# Output of a DFT surrogate for known or invented materials

Calculations on melt-quenched amorphous BaO-Nb2O5 (28.2 mol% Nb2O5, balance BaO) with ML-r²SCAN+rVV10 (remark: a learned potential made the glass) yield a Young modulus of 45.0 GPa.

With ML-DFT-r2SCAN, we obtain for Ga3 Ni1 Sr3 (Pmmm) a predicted band gap E_g of 0.00 eV.

Calculations on a Ru (0001) [P6_3/mmc]/Ga3PO7 (11-20) [R3m] Schottky contact with ML-r²SCAN+rVV10 with HSE06 band edges (remark: this method failed a lab check) yield a Schottky barrier Φ_n of 1.87 eV.

Calculations on Ga vacancy in Ga2SiO5 (P2/m) (in the growth that favours it most) with ML-r²SCAN with HSE06 band edges (remark: further charges may be stable) yield a formation energy (E_F = E_g/2) of 4.08 eV.

With ML-r²SCAN+rVV10 with HSE06 band edges, we obtain for monolayer MoS2 on RuO2(110) (remark: this method failed a lab check) a Schottky barrier Φ_n of 1.17 eV.

Calculations on PtS2 monolayer contacted by Mg (0001) with ML-r²SCAN+rVV10 yield a work per unit area to rigidly separate the interface of 2.00 J/m2.

Calculations on α-In2Se3 monolayer (octahedral In down) contacted by TiTe2 with ML-r²SCAN+rVV10 yield a work per unit area to rigidly separate the interface of 0.26 J/m2.

With ML-r²SCAN+rVV10, we obtain for amorphous Sn31Ag13Se56 (remark: a learned potential made the glass) a dens. of 5.71 g cm⁻³.

With ML-DFT-r2SCAN, we obtain for Al9 Co4 Fe8 Zn3 (Pmmm) a shear modulus μ of 76 GPa.

With ML-DFT-r2SCAN, we obtain for Ca5 Pb1 Se6 (C2/m) a conduction-band effective mass of 0.47 m0.

With ML-r²SCAN+rVV10 with HSE06 band edges, we obtain for Zr at the Sb position (Zr_Sb) in Al1 Cd1 S1 Sb1 (R3m) (in the growth that favours it most) (remark: further charges may be stable) a formation energy (E_F = E_g/2) of 3.21 eV.

With ML-DFT-r2SCAN, we obtain for Ag3 La2 Mg1 (P-3m1) a plasma energy of 2.99 eV.

Calculations on Al4SnS4 (Pa-3) with ML-DFT-r2SCAN yield a conduction-band effective mass of 0.70 m0.

Calculations on ThSe2 (100) [Pnma] grown on ScVO4 (100) [I4_1/amd] with ML-r²SCAN+rVV10 with HSE06 band edges yield a valence-band offset (film minus the substrate) of 3.05 eV.

Calculations on Ca3Pd4P4 (Pmmm) with ML-DFT-r2SCAN yield a plasma energy of 3.41 eV.

Calculations on the (Li_Pu + Pu_Li) defect complex in Li8 Pu1 S6 (R-3) (charge: 0) with ML-r²SCAN+rVV10 yield a formation energy of a close antisite pair of 1.76 eV.

With ML-r²SCAN and r²SCAN+rVV10, we obtain for Au1 Ba1 La1 Se2 Te1 (Cmcm) an electronic part of the relative permittivity (ε_el) of 7.31.

With ML-r²SCAN+rVV10, we obtain for the HoTe (100) [Fm-3m]/Ba3SiO5 (001) [I4/mcm] interface (remark: this method failed a lab check) a work of separation (WoS) of 0.85 J/m2.

With ML-r²SCAN+rVV10, we obtain for the (001) surface of As4O6 (arsenic trioxide) (P2_1/m) a valence band maximum below the vacuum level of 6.28 eV.

Calculations on the (21-30) surface of N2 Sc1 Ta1 (P6_3/mmc) with ML-DFT-r2SCAN yield an electron work function of 3.30 eV.

Calculations on Ga2 Ge3 Ir9 Mg14 V6 (R3m) with ML-DFT-HSE06 yield a predicted band gap E_g of 0.00 eV.

Calculations on melt-quenched amorphous Al2O3-Y2O3-SiO2 (33.3 mol% SiO2 and 21.7 mol% Y2O3, balance Al2O3) with ML-DFT-HSE06 (remark: a learned potential made the glass) yield a predicted band gap E_g including band-tail states of 5.47 eV.

Calculations on the (10-11) surface of Be4BC2N (R-3m) with ML-DFT-r2SCAN yield an E_surf of 1.07 J/m2.

With ML-DFT-r2SCAN, we obtain for In1 Rb3 Sb2 (Ibam) (at 300 K) a lattice contribution to thermal conductivity in the isotopically pure limit of 0.51 W m-1 K-1.